Output of a DFT surrogate for materials that may not exist (not simulated directly).

With ML-r2SCAN+rVV10 with HSE06 band edges, we obtain for substitutional nitrogen on the selenium site in AlMgYSe4 (Imma) (remark: further charges may be stable) a transition level above valence band (0/-1) of 0.3 eV.
Calculations on substitutional nitrogen on the oxygen site in PtZn3O5 (Pmma) with ML-r2SCAN with HSE06 band edges (remark: further charges may be stable) yield a transition level above valence band (0/-1) of 1.3 eV.
Calculations on substitutional carbon on the phosphorus site in Ga2Sr3P4 (C2/c) with ML-r2SCAN with HSE06 band edges (remark: further charges may be stable) yield a transition level above valence band (0/-1) of 0.3 eV.
With ML-HSE06, we obtain for Cl on S's site in SiS2 (P21/c) (remark: further charges may be stable) a transition level above valence band (0/-1) of 2.9 eV.
Calculations on B on As's site in MgSiAsP (Cc) with ML-r2SCAN with HSE06 band edges (remark: further charges may be stable) yield a transition level above valence band (0/-1) of 0.7 eV.
Calculations on substitutional niobium on the hafnium site in hafnium(IV) oxide (HfO2) (P2_1/c) with ML-HSE06 (remark: further charges may be stable) yield a transition level above valence band (0/-1) of 4.4 eV.
With ML-HSE06, we obtain for substitutional nitrogen on the oxygen site in lithium orthogermanate (Li4GeO4) (Cmcm) (remark: further charges may be stable) a transition level above valence band (0/-1) of 3.1 eV.
Calculations on Ni on Mg's site in MgZn3S4 (P-43m) with ML-r2SCAN with HSE06 band edges (remark: further charges may be stable) yield a transition level above valence band (0/-1) of 2.6 eV.
Calculations on a selenium-on-zinc antisite in BeZnSe2 (Pna2_1) with ML-r2SCAN with HSE06 band edges (remark: further charges may be stable) yield a transition level above valence band (0/-1) of 2.0 eV.
Calculations on substitutional nitrogen on the sulfur site in Mn3SrS4 (P3_121) with ML-DD-RSH-CAM (remark: further charges may be stable) yield a transition level above valence band (0/-1) of 1.2 eV.
Calculations on Rh on Sr's site in SrY2Si3O10 (P-1) with ML-r2SCAN with HSE06 band edges (remark: further charges may be stable) yield a transition level above valence band (0/-1) of 4.3 eV.
With ML-DD-RSH-CAM, we obtain for a vacancy on the hydrogen sublattice in Ba6H7NO2S (P2_1/c) (remark: further charges may be stable) a transition level above valence band (0/-1) of 4.1 eV.
Calculations on substitutional selenium on the phosphorus site in cobalt triphosphide skutterudite with ML-r2SCAN with HSE06 band edges (remark: further charges may be stable) yield a transition level above valence band (0/-1) of 0.1 eV.
With ML-HSE06, we obtain for substitutional nitrogen on the oxygen site in Sr6PbHfB6O18 (R-3) (remark: further charges may be stable) a transition level above valence band (0/-1) of 1.7 eV.
With ML-HSE06, we obtain for substitutional carbon on the nitrogen site in luzonite-type In0.25Ga0.75N (remark: further charges may be stable) a transition level above valence band (0/-1) of 0.9 eV.
With ML-HSE06, we obtain for substitutional magnesium on the neodymium site in Ca4NdO10B3 (Cm) (remark: further charges may be stable; 4f levels left out) a transition level above valence band (0/-1) of 0.8 eV.
With ML-DD-RSH-CAM, we obtain for a vacancy on the selenium sublattice in TaAg3Se2S2 (P-1) (remark: further charges may be stable) a transition level above valence band (0/-1) of 2.7 eV.
Calculations on substitutional silicon on the vanadium site in scandium orthovanadate (ScVO4) (I4_1/amd) with ML-HSE06 (remark: further charges may be stable) yield a transition level above valence band (0/-1) of 0.7 eV.
With ML-DD-RSH-CAM, we obtain for substitutional lithium on the tin site in pirquitasite (AZTS) (I-4) (remark: further charges may be stable) a transition level above valence band (0/-1) of 0.9 eV.
Calculations on substitutional indium on the cadmium site in cadmium carbodiimide (CdCN2) (R-3m) with ML-HSE06 (remark: further charges may be stable) yield a transition level above valence band (0/-1) of 2.8 eV.
Calculations on a vacancy on the sulfur sublattice in Ag4Sc3LaS8 (P3_1) with ML-r2SCAN with HSE06 band edges (remark: further charges may be stable) yield a transition level above valence band (0/-1) of 2.0 eV.
With ML-r2SCAN+rVV10 with HSE06 band edges, we obtain for a vacancy on the actinium sublattice in Ho2Ac2Cs2Si2Se11 (P-1) (remark: further charges may be stable; 4f levels left out) a transition level above valence band (0/-1) of 0.8 eV.
With ML-r2SCAN with HSE06 band edges, we obtain for substitutional fluorine on the boron site in BAsO3 (P-1) (remark: further charges may be stable) a transition level above valence band (0/-1) of 2.5 eV.
With ML-DD-RSH-CAM, we obtain for a vacancy on the arsenic sublattice in ZnSiAsP (Cc) (remark: further charges may be stable) a transition level above valence band (0/-1) of 1.0 eV.